ML-r2SCAN+rVV10 gives 2L-InSe (remark: this method failed a lab check) a work of separation of 0.24 J/m².
ML-r2SCAN+rVV10 gives 2L-V2AgSe4 (remark: this method failed a lab check) a work of separation of 0.42 J/m².
ML-r2SCAN+rVV10 gives 2L-NbS2Br2 (remark: this method failed a lab check) a work of separation of 0.22 J/m².
ML-r2SCAN+rVV10 predicts that 2L-CaHCl (remark: this method failed a lab check) has a work of separation of 0.36 J/m².
ML-r2SCAN+rVV10 predicts that 2L-Sb2Se3 (remark: this method failed a lab check) has a work of separation of 0.30 J/m².
ML-r2SCAN+rVV10 gives 2L-TaPd2Te2 (remark: this method failed a lab check) a work of separation of 0.37 J/m².
ML-r2SCAN+rVV10 gives bilayer ThTe3 (remark: this method failed a lab check) a work of separation of 0.29 J/m².
ML-r2SCAN+rVV10 predicts that bilayer HfS2 (remark: this method failed a lab check) has a work of separation of 0.27 J/m².